Learned estimates of DFT results (not calculations):

[ML-r2SCAN] (110) FeReTc₂ surface (Fm3̄m): work function = 4.82 eV
[ML-r2SCAN] Br₂FIOTl₄ (Pbcm): hole mass = 0.97 m_e
[ML-r2SCAN+rVV10] (110) Cr₂MnSSe₃ surface (Cm): surface energy = 0.91 J/m2
[ML-r2SCAN] Ba₃Rh₄Si₄ (I4̄3m), neutral V_Si center, under silicon-rich conditions: formation energy = 2.97 eV